Estimates for ideal, clean interfaces

## Ca₄Al₆O₁₃ (100)/PbClF (001) interface
ML-predicted r²SCAN+rVV10 results
W_sep: 0.37 J/m²

## P63/mcm Ta5N6(0001) on Cmcm ZrGe2(010)
ML-predicted r²SCAN+rVV10 results
W_sep: 2.94 J/m²

## Ti₂O (01-11)/Sb₂Te (0001) interface
ML-predicted r²SCAN+rVV10 results
W_sep: 1.65 J/m²

## TaP (101)/TbHg (110) interface
ML-predicted r²SCAN+rVV10 results
W_sep: 2.71 J/m²

## I4/mcm CuAl2(101) on R-3m KHoS2(10-14)
ML-predicted r²SCAN+rVV10 results
remark: this method failed a lab check: work of separation
W_sep: 0.93 J/m²

## I4/mcm Mo5Si3(110) on I4/mmm Ca4Bi2O(001)
ML-predicted r²SCAN+rVV10 results
remark: this method failed a lab check: work of separation
W_sep: 1.34 J/m²

## I4/m Nb5Te4(110) on P6/mmm LaCu2(0001)
ML-predicted r²SCAN+rVV10 results
W_sep: 1.3 J/m²

## Y₂C₃ (110)/Al (100) interface
ML-predicted r²SCAN+rVV10 results
W_sep: 1.96 J/m²

## Pb (100)/GdSb (100) interface
ML-predicted r²SCAN+rVV10 results
W_sep: 0.94 J/m²

## Ag(111) on NbC(110) (rock salt structure)
ML-predicted r²SCAN+rVV10 results
remark: this method has passed no lab check, and failed one on pairs that react
W_sep: 2.62 J/m²

## α-W (100)/Ca₂AsI (10-14) interface
ML-predicted r²SCAN+rVV10 results
remark: this method failed a lab check: work of separation
W_sep: 1.63 J/m²

## Pnma BaSi2O5(100) on R-3m RbLuO2(10-14)
ML-predicted r²SCAN+rVV10 results
W_sep: 0.8 J/m²

## Co₂MnAl (110)/Bi₂O₂Se (103) interface
ML-predicted r²SCAN+rVV10 results
remark: this method failed a lab check: work of separation
W_sep: 1.61 J/m²

## ScAl₃ (111)/Na (100) interface
ML-predicted r²SCAN+rVV10 results
W_sep: 0.85 J/m²

## In (110)/β-Co (111) interface
ML-predicted r²SCAN+rVV10 results
W_sep: 2.29 J/m²

## interface between Ce (001) and Nb₂C (0001)
ML-predicted r²SCAN+rVV10 results
remark: this method has passed no lab check, and failed one on pairs that react
W_sep: 3.29 J/m²

## PbTe (110)/ZnF₂ (110) interface
ML-predicted r²SCAN+rVV10 results
W_sep: 0.59 J/m²

## cubic TaN (100)/SrSn (001) interface
ML-predicted r²SCAN+rVV10 results
W_sep: 1.19 J/m²

## Im-3m K(110) on P63/mmc V2AlC(10-10)
ML-predicted r²SCAN+rVV10 results
W_sep: 0.82 J/m²

## TaN (10-10) (P-6m2)/PtAl (110) interface
ML-predicted r²SCAN+rVV10 results
W_sep: 2.01 J/m²

## AgYTe₂ (100)/MoSe₂ (0001) interface
ML-predicted r²SCAN+rVV10 results
W_sep: 0.2 J/m²

## K (100)/Ag (111) interface
ML-predicted r²SCAN+rVV10 results
W_sep: 0.88 J/m²

## P4/nmm LaSF(001) on Fm-3m Ba2MgWO6(100)
ML-predicted r²SCAN+rVV10 results
W_sep: 0.97 J/m²

## P63/mmc Ru(0001) on Pm-3m HoHg(111)
ML-predicted r²SCAN+rVV10 results
W_sep: 3.3 J/m²

## Mo₂N (001)/MgSiAs₂ (001) interface
ML-predicted r²SCAN+rVV10 results
remark: this method failed a lab check: work of separation
W_sep: 2.35 J/m²

## Pm-3m LaPd3(100) on R-3c LaAlO3(01-12)
ML-predicted r²SCAN+rVV10 results
remark: this method failed a lab check: work of separation
W_sep: 1.24 J/m²

## P63/mmc NiAs(10-10) on P4/mmm TaRu(101)
ML-predicted r²SCAN+rVV10 results
W_sep: 3.24 J/m²

## P63/mmc Ru(0001) on Fm-3m ZrN(100)
ML-predicted r²SCAN+rVV10 results
W_sep: 3.15 J/m²

## R-3m RbDyO2(0001) on Pnma TaVO5(010)
ML-predicted r²SCAN+rVV10 results
W_sep: 0.63 J/m²

## Mo₃Si (100)/NiB (010) interface
ML-predicted r²SCAN+rVV10 results
W_sep: 3.68 J/m²

## interface between Ca (111) and corundum-structured In₂O₃ (0001)
ML-predicted r²SCAN+rVV10 results
remark: this method failed a lab check: a work of adhesion's change between two substrates
W_sep: 3.03 J/m²

## interface between Ta (110) and MoN (0001)
ML-predicted r²SCAN+rVV10 results
remark: this method has passed no lab check, and failed one on pairs that react
W_sep: 5.47 J/m²